Machine-learning estimates, not calculations

ML-r2SCAN+rVV10 predicts that Pm-3m ScAl3(110) on Fm-3m Yb(111) has an ideal work of separation of 1.94 J m⁻².

ML-r2SCAN+rVV10 predicts that a film of Ibam SiS2(010) on P43212 ZnP2(001) has an ideal work of separation of 0.27 J m⁻².

ML-r2SCAN+rVV10 gives a film of P63/mmc Ru2B3(10-10) on I-42d MgGeAs2(110) (remark: this method failed a lab check: work of separation) an ideal work of separation of 2.06 J m⁻².

ML-r2SCAN+rVV10 gives a film of P-4m2 AlInP2(112) [zincblende (110)] on Pbcn CaNb2O6(100) an ideal work of separation of 0.59 J m⁻².